Ge₆H₆Br₂Cl₂LiN₄ in P2₁/c by ML-r²SCAN+rVV10 → electron effective mass m* 1.61 m0
Ge3PbO8 in P42/mnm by ML-r2SCAN (remark: without LO-TO splitting) → highest phonon wavenumber at q = 0 (without LO–TO splitting) 815 cm^-1
PmScSiO5 in C2/c by ML-r²SCAN+rVV10 → mh* 2.26 m0
iridium(III) iodide in C2/m by ML-r2SCAN → electronic contribution to the dielectric constant from r2SCAN 6.93
LaNiRh₂ in R3̄m by ML-PBEsol → ρ(300 K) 62 μΩ·cm
HfGeTe in P4/nmm by ML-r²SCAN+rVV10 → modulus of elasticity in shear 45.3 GPa
DyAl₈Pd₂Pt₂ in R3m, (101̄1) face by ML-r2SCAN → surface formation energy 1.54 J m-2
Y₁₀Ga₄Bi₆Rh₅ in C2/m, (001) face by ML-r2SCAN → surface formation energy 0.93 J m-2